Task: estimate the ML-r²SCAN with hybrid band edges result for the a-Si$_{0.7}$Ca$_{0.3}$O$_{1.7}$/GaN interface (remark: a learned potential made the glass; this method failed a lab check).
Answer: electron barrier 3.34 eV

Q: What does ML-r²SCAN with hybrid band edges give for the a-Be$_{0.8}$Ti$_{0.2}$O$_{1.2}$/InAlAs$_{2}$ interface (remark: a learned potential made the glass; this method failed a lab check)?
A: The electron barrier is 1.41 eV.

Q: What does ML-r²SCAN with hybrid band edges give for the a-Hf$_{0.8}$Sr$_{0.2}$O$_{1.8}$/Si interface (remark: a learned potential made the glass; this method failed a lab check)?
A: The electron barrier is 1.63 eV.

Task: estimate the ML-r²SCAN with hybrid band edges result for the a-Ga$_{0.7}$P$_{0.3}$O$_{1.8}$/SiGe interface (remark: a learned potential made the glass; this method failed a lab check).
Answer: electron barrier 1.03 eV

Q: What does ML-r²SCAN with hybrid band edges give for the a-LaLuO$_{3}$/InP interface (remark: a learned potential made the glass; this method failed a lab check)?
A: The electron barrier is 2.49 eV.

Q: What does ML-r²SCAN with hybrid band edges give for the a-Hf$_{0.8}$Si$_{0.2}$O$_{1.22}$N$_{0.52}$/InP interface (remark: a learned potential made the glass; this method failed a lab check)?
A: The electron barrier is 2.28 eV.

Task: estimate the ML-r²SCAN with hybrid band edges result for the a-Hf$_{0.7}$B$_{0.3}$O$_{1.85}$/MoTe$_{2}$ monolayer interface (remark: a learned potential made the glass; this method failed a lab check).
Answer: electron barrier 1.81 eV

Q: What does ML-r²SCAN with hybrid band edges give for amorphous Sm0.8Si0.2O1.37N0.15 on 4H-SiC (remark: a learned potential made the glass; this method failed a lab check; 4f levels left out)?
A: The electron barrier is 0.54 eV.

Task: estimate the ML-r²SCAN with hybrid band edges result for amorphous B0.7Nb0.3O1.8 on monolayer MoS2 (remark: a learned potential made the glass; this method failed a lab check).
Answer: electron barrier 1.15 eV

Q: What does ML-r²SCAN with hybrid band edges give for the a-Si$_{0.7}$Al$_{0.3}$S$_{1.85}$/WSe$_{2}$ monolayer interface (remark: a learned potential made the glass; this method failed a lab check)?
A: The electron barrier is 1.14 eV.

Q: What does ML-r²SCAN with hybrid band edges give for the a-Ca$_{0.8}$La$_{0.2}$O$_{1.1}$/Si interface (remark: a learned potential made the glass; this method failed a lab check)?
A: The electron barrier is 1.21 eV.

Q: What does ML-r²SCAN with hybrid band edges give for the a-AlErO$_{3}$/4H-SiC interface (remark: a learned potential made the glass; this method failed a lab check; 4f levels left out)?
A: The electron barrier is 0.67 eV.

Task: estimate the ML-r²SCAN with hybrid band edges result for the a-Ho$_{0.6}$Sc$_{0.4}$O$_{1.5}$/Ge$_{7}$Sn interface (remark: a learned potential made the glass; this method failed a lab check; 4f levels left out).
Answer: electron barrier 3.09 eV

Task: estimate the ML-r²SCAN with hybrid band edges result for amorphous Hf0.9La0.1O1.95 on monolayer MoTe2 (remark: a learned potential made the glass; this method failed a lab check).
Answer: electron barrier 1.98 eV

Q: What does ML-r²SCAN with hybrid band edges give for the a-Al$_{2}$Hf$_{2}$O$_{7}$/Ge$_{7}$Sn interface (remark: a learned potential made the glass; this method failed a lab check)?
A: The electron barrier is 3.26 eV.

Task: estimate the ML-r²SCAN with hybrid band edges result for amorphous P0.5Si0.5O1.64N0.41 on Si (remark: a learned potential made the glass; this method failed a lab check).
Answer: electron barrier 3.29 eV

Q: What does ML-r²SCAN with hybrid band edges give for the a-Zr$_{0.6}$Sr$_{0.4}$O$_{1.6}$/4H-SiC interface (remark: a learned potential made the glass; this method failed a lab check)?
A: The electron barrier is 0.24 eV.

Q: What does ML-r²SCAN with hybrid band edges give for the a-Hf$_{2}$Sc$_{2}$O$_{7}$/MoS$_{2}$ monolayer interface (remark: a learned potential made the glass; this method failed a lab check)?
A: The electron barrier is 2.60 eV.

Q: What does ML-r²SCAN with hybrid band edges give for the a-Si$_{0.6}$P$_{0.4}$O$_{2.2}$/MoTe$_{2}$ monolayer interface (remark: a learned potential made the glass; this method failed a lab check)?
A: The electron barrier is 2.21 eV.

Q: What does ML-r²SCAN with hybrid band edges give for the a-Er$_{0.6}$Si$_{0.4}$O$_{1.24}$N$_{0.31}$/GaN interface (remark: a learned potential made the glass; this method failed a lab check; 4f levels left out)?
A: The electron barrier is 2.13 eV.

Q: What does ML-r²SCAN with hybrid band edges give for the a-AlErO$_{3}$/MoTe$_{2}$ monolayer interface (remark: a learned potential made the glass; this method failed a lab check; 4f levels left out)?
A: The electron barrier is 2.35 eV.

Task: estimate the ML-r²SCAN with hybrid band edges result for the a-Y$_{0.8}$Mg$_{0.2}$O$_{1.2}$N$_{0.13}$/GaN interface (remark: a learned potential made the glass; this method failed a lab check).
Answer: electron barrier 1.20 eV

Task: estimate the ML-r²SCAN with hybrid band edges result for amorphous Si0.8B0.2O1.38N0.35 on 4H-SiC (remark: a learned potential made the glass; this method failed a lab check).
Answer: electron barrier 2.97 eV

Task: estimate the ML-r²SCAN with hybrid band edges result for amorphous Sc1O0.91P0.39 on Ge (remark: a learned potential made the glass; this method failed a lab check).
Answer: electron barrier 1.83 eV